Estimates, from a fitted model

# ML-estimated bandgap [electronvolts]; ML-estimated elastic modulus [GPa]; ML-estimated high-frequency dielectric constant
La6CdFe6S16 = 0.88 80 9.1
Ti<sub>0.95</sub>Pt<sub>0.05</sub>Se<sub>2</sub> = 0.05 55 15.7
Ca<sub>4</sub>Dy<sub>3</sub>TbO<sub>10</sub> (No. 8) = 5.36 160 3.70
GaCuPbSe<sub>1.93</sub>S<sub>1.07</sub> = 1.50 53 8.5
LiFeTe2 = 0.34 34 10.5
Ce(GaSe<sub>2</sub>)<sub>3</sub> = 1.97 57 6.6
In<sub>0.1</sub>Sn<sub>0.9</sub>S = 1.10 45 12.3
ScBiTeBr4 = 1.47 25 6.0
P-421m Ba2GeB2O7 = 5.30 120 3.05
Tb2Hf0.8Zr0.2S5 = 1.49 120 8.2
Ga<sub>0.2</sub>In<sub>0.8</sub>P = 1.62 90 9.3
AgAl(SeO<sub>4</sub>)<sub>2</sub> = 3.74 76 3.10
SnP<sub>2</sub> = 0.88 80 14.3
Cu1 Dy1 P2 S6 = 2.34 47 6.1
S0.01Te0.99 = 0.37 42 25.0
InN<sub>0.86</sub>As<sub>0.14</sub> (No. 186) = 0.64 130 7.9
Li<sub>2</sub>ZnSnO<sub>4</sub> = 4.00 120 3.37
La<sub>2</sub>Ge<sub>0.85</sub>Si<sub>0.15</sub>Se<sub>5</sub> = 1.61 66 7.7
HgO<sub>0.78</sub>Te<sub>0.22</sub> = 0.95 42 8.6
Gd<sub>1.9</sub>Nd<sub>0.1</sub>O<sub>3</sub> = 5.46 150 3.92
NaGaNi<sub>2</sub>S<sub>4</sub> = 1.00 60 7.8
Eu0.2Sn0.8ZnGeS4 (#70) = 2.12 47 6.7
Sc<sub>3</sub>Ta<sub>3</sub>Mn<sub>6</sub>SnO<sub>20</sub> = 3.01 180 4.40
CsK9Sc3F19 = 9.38 44 1.94